Every entry in this file is a machine-learned estimate of what the listed functional would return, not a calculated or measured result. Some random noise has been added.

With the ML-predicted r²SCAN functional, the interface segregation energy for an interstitial F atom where Ti₃Pt₅ meets silicon(110) (remark: an idealized interface) works out to about -1.25 eV.
With the ML-predicted HSE06 functional, the binding energy (positive if they attract) (between neutral defects) for a defect pair of Cr on the Cd site and a Te vacancy in cadmium telluride (CdTe) works out to about -0.05 eV.
Method: ML-predicted HSE06; property: binding energy (positive if they attract) (between neutral defects); structure: the P_N–H_N pair in BN (F-43m); value: 1.4 eV.
ML-predicted HSE06 puts the E$_{bind}$ (positive means attraction) for neutral pair from neutral constituents for the (B$_{\mathrm{i}}$–Mn$_{\mathrm{i}}$) defect complex in rutile germanium(IV) oxide (P4$_{2}$/mnm) at about -0.27 eV.
Note that the ML-predicted HSE06 Eb (positive means attraction) for neutral pair from neutral constituents for a pair made of an In-site vacancy and Bi replacing In in ZB indium phosphide is about 1.5 eV.
Method: ML-predicted HSE06; property: binding energy (positive if they attract) (between neutral defects); structure: Se on O's site next to Sn on Zr's site in ZrSiO4 (I41/amd); value: 1.1 eV.
For the Mg-on-Ge substitution at the interface between aluminum (fcc) and germanium(001) (remark: an idealized interface), the best-site segregation energy expected from ML-predicted r²SCAN is about -1.4 eV.
The ML-predicted HSE06 binding energy (positive if they attract) (between neutral defects) for substitutional boron complexed with titanium at an interstitial site in Si is 1.8 eV.
We report the ML-predicted r²SCAN interfacial work of separation for bismuth(0001) on bismuth oxychloride (001) (matlockite type) with N at 5.0 atoms per nm² where the two meet (remark: not checked against measurements) as 0.22 J m-2.
For the boron-iron pair (B_i–Fe_Ge) in α-Ge, we find the ML-predicted HSE06 complex binding energy (positive = bound) for neutral pair from neutral constituents to be 2.4 eV.
